Approximate values from a learned model for possibly hypothetical materials (not calculations):

ML-DFT (r2SCAN) run on Mn4Ni [P213] (remark: without LO-TO splitting) finished: maximum zone-center phonon frequency (no LO-TO splitting) = 283 1/cm
ML-DFT (r2SCAN) run on Th3AsN3 [R-3] (remark: without LO-TO splitting) finished: maximum zone-center phonon frequency (no LO-TO splitting) = 541 1/cm
ML-DFT (r2SCAN) run on YBi2PdRuO9 [C2/m] (remark: without LO-TO splitting) finished: maximum zone-center phonon frequency (no LO-TO splitting) = 689 1/cm
ML-r2SCAN+rVV10 run on Cu2CdSiS4 [I-42m] (remark: without LO-TO splitting) finished: maximum zone-center phonon frequency (no LO-TO splitting) = 512 1/cm
ML-PBEsol+U run on Tl3TiF6 [Immm] (remark: without LO-TO splitting) finished: maximum zone-center phonon frequency (no LO-TO splitting) = 496 1/cm
ML-DFT (r2SCAN) run on SrNiSi2O6 [C2/c] (remark: without LO-TO splitting) finished: maximum zone-center phonon frequency (no LO-TO splitting) = 1040 1/cm
ML-PBEsol+U run on Fe2GaCrO6 [P63/mmc] (remark: without LO-TO splitting) finished: maximum zone-center phonon frequency (no LO-TO splitting) = 729 1/cm
ML-DFT (r2SCAN) run on Pt2As2N [P-3m1] (remark: without LO-TO splitting) finished: maximum zone-center phonon frequency (no LO-TO splitting) = 769 1/cm